{"formula": "a-SiO2/a-HfO2 (oxide layer: 50% Ca + 50% Ta)", "xc": "ML-DFT-r2SCAN", "remark": "a learned potential made the glass; this method failed a lab check; the HfO2 is largely crystalline", "change in threshold voltage [V]": -0.472}
{"formula": "a-SiO2/a-HfO2 (oxide layer: 75% Ra + 25% Na)", "xc": "ML-DFT-r2SCAN", "remark": "a learned potential made the glass; this method failed a lab check; the HfO2 is largely crystalline", "change in threshold voltage [V]": -1.380}
{"formula": "a-SiO2/a-HfO2 (oxide layer: 75% In + 25% Be)", "xc": "ML-DFT-r2SCAN", "remark": "a learned potential made the glass; this method failed a lab check; the HfO2 is largely crystalline", "change in threshold voltage [V]": -0.110}
{"formula": "stack with Hg oxide between amorphous SiO2 and amorphous HfO2 at a coverage of 3.6×10¹⁴ cations/cm²", "xc": "ML-DFT-r2SCAN", "remark": "a learned potential made the glass; this method failed a lab check; the HfO2 is largely crystalline", "change in threshold voltage [V]": -0.661}